Properties predicted by machine learning (not calculations):

We ran ML-r²SCAN on Ga₁₅La₂₁Rh₃Sr₂Zn₁₄ [Pm-3m, #221] and found that its incompressibility is 57 GPa.

When K₂OS [P2, #3] is calculated with ML-r2SCAN+rVV10, the incompressibility is 22 GPa.

We ran ML-r²SCAN on Hf12Al3N8 [P63/mcm] and found that its incompressibility is 202 GPa.

When CdPtS₂Se₂Sn₂ [C2, #5] is calculated with ML-r²SCAN, the incompressibility is 47 GPa.

We ran ML-r²SCAN on NH4Ni(HCO2)Cl2 [C2/c] and found that its incompressibility is 28 GPa.

When AgFeSc [I4mm, #107] is calculated with ML-r²SCAN, the incompressibility is 95 GPa.

When Ca2Zn2Ga [C2/c] is calculated with ML-r²SCAN, the incompressibility is 47 GPa.

We ran ML-r2SCAN+U on Ni₂O₆PaTl₃ [C2/m, #12] and found that its incompressibility is 87 GPa.